Learned estimates of DFT results for real and hypothetical materials:

Calculations on Cs2BaTb2Te5Se2 in Pnma with ML-DFT-HSE06 yield an ε∞ of 6.64.
With ML-DFT-HSE06, we obtain for orthorhombic thallium vanadium sulfide in #62 an ε∞ of 6.90.
Calculations on rhombohedral Al3TlO6 in #146 with ML-DFT-HSE06 yield an ε∞ of 3.86.
With ML-HSE06, on the structure from r²SCAN+U, we obtain for orthorhombic Ni2FeO3 in #38 an ε∞ of 5.36.
Calculations on tetragonal scandium orthoarsenate in #141 with ML-DFT-r2SCAN yield an ε_elec from r2SCAN of 3.79.
With ML-DFT-r2SCAN, we obtain for trigonal TiAgKF6 in #150 an ε_elec from r2SCAN of 2.36.
Calculations on triclinic K3SnTe6MoPb in #2 with ML-r²SCAN and r²SCAN+rVV10 yield an ε∞ of 9.7.
With ML-DFT-r2SCAN, we obtain for Ba7SrCa8O32 in P21 an ε_elec from r2SCAN of 3.24.
Calculations on NbCu3Po4 in P-43m with ML-DFT-r2SCAN yield an ε_elec from r2SCAN of 10.8.
With ML-DFT-PBEsol, we obtain for trigonal Ni4Li2O5 in #164 an ε∞ of 5.76.
With ML-DFT-HSE06, we obtain for monoclinic CrSO4·3H2O in #9 an ε∞ of 2.42.
With ML-DFT-r2SCAN, we obtain for orthorhombic sodium plumbite in #60 an ε∞ of 3.85.
Calculations on monoclinic NbTiO3N in #14 with ML-DFT-r2SCAN yield an ε_elec from r2SCAN of 8.4.
With ML-r²SCAN+U and HSE06, we obtain for rhombohedral TiGa3Bi3SrO12 in #146 an ε∞ of 4.97.
With ML-DFT-HSE06, we obtain for SrGa2P2O7 in R32 an ε∞ of 2.68.
With ML-DFT-r2SCAN, we obtain for rhombohedral SrZrLa2O6 in #148 an ε_elec from r2SCAN of 4.13.
With ML-r²SCAN and HSE06, we obtain for orthorhombic Cu2Fe10Sb6O9F23 in #65 an ε∞ of 3.34.
Calculations on double perovskite MoCaBa2O6 with ML-DFT-r2SCAN yield an ε_elec from r2SCAN of 4.44.
With ML-r²SCAN+U+rVV10 and HSE06, we obtain for trigonal Nb4Mn6MgO18 in #143 an ε∞ of 5.09.
With ML-r²SCAN+U, we obtain for monoclinic Ti2UO6 in #12 an ε∞ of 5.60.
With ML-DFT-r2SCAN, we obtain for monoclinic TiCdNa2Se4 in #7 an ε_elec from r2SCAN of 4.98.
Calculations on GaSbO4 in P21/c with ML-DFT-r2SCAN yield an ε_elec from r2SCAN of 4.11.
With ML-DFT-HSE06, we obtain for Hf2(CN2)F6 in P4/mbm an ε∞ of 2.66.
Calculations on tetragonal K2MnS2O6 in #111 with ML-DFT-r2SCAN yield an ε∞ of 2.54.
With ML-DFT-r2SCAN, we obtain for orthorhombic LaSeO3Cl in #62 an ε∞ of 3.24.
With ML-DFT-HSE06, we obtain for monoclinic Ca2Si3O8 in #12 an ε∞ of 2.96.
With ML-DFT-r2SCAN, we obtain for monoclinic C12H16OSi in #4 an ε_elec from r2SCAN of 2.69.
Calculations on monoclinic ScBe2KF8 in #12 with ML-DFT-HSE06 yield an ε∞ of 1.86.
With ML-DFT-r2SCAN, we obtain for trigonal GdCs3Sb2O6 in #164 an ε_elec from r2SCAN of 3.62.
Calculations on cubic Fe11Mn4Mg2O24 in #227 with ML-DFT-HSE06 yield an ε∞ of 5.24.
With ML-r²SCAN+U and HSE06, we obtain for triclinic MnTi4Na2Fr3Br7Cl16 in #2 an ε∞ of 3.29.
Calculations on monoclinic Ta3InZnSnTl2O14 in #12 with ML-DFT-r2SCAN yield an ε_elec from r2SCAN of 5.31.